Estimates, from a fitted model

Columns: ML-estimated refraction index; ML-estimated static dielectric constant
Pr6P4PbO20 is 1.91 16.6
Sr0.2356Cd0.292Ge0.119Pb0.3534F2 is 1.63 15.9
La2NiIr0.9Ru0.1O6 is 1.77 18.7
Na2LiMgAsO5 is 1.60 7.4
RbCaCuCl5 is 1.63 5.8
H6NaO6RbTe is 1.64 7.6
Co2CBr2O3 is 1.84 5.5
KNbCO5 is 1.88 25.4
P4mm CuH4Ba2(ClO2)2 is 1.73 8.0
Fm-3m Cd0.31Ba0.076Sr0.304Cu0.31F2 is 1.49 6.9
CsBrCu5As2O10 is 1.95 8.5
Mn3Nb2NiO9 is 2.24 19.3
SrBr2O6 is 1.69 6.9
Zn0.97Mg0.014Fe0.01Ca0.006P0.03C0.97O3 is 1.79 9.6
La2(CO3)3 is 1.74 9.2
Er2Te3O12 is 1.95 14.3
V3O7F is 2.33 21.3
Y2SCl4 is 1.90 9.6
Sc2Se2SO10 is 1.75 9.7
KBrC2N2 is 1.53 5.4
Na2Mg2(MoO4)3 is 1.77 7.0
K3NaW2Se8 is 2.40 8.7
Rb0.53Na0.47AlSiO4 is 1.54 6.4
V2TiO7 is 2.15 22.5